Estimated by a model fitted to DFT

[ML-HSE06] ZrO2 (space group P42/nmc), +3 state of In(i), tetragonal: migration barrier = 2.21 eV
[ML-estimated HSE06] tetragonal GeO2, Cd on Ge's site next to P on Ge's site (remark: shallow levels aren't counted): ε(+1/0) measured down from the conduction band edge = 3.23 eV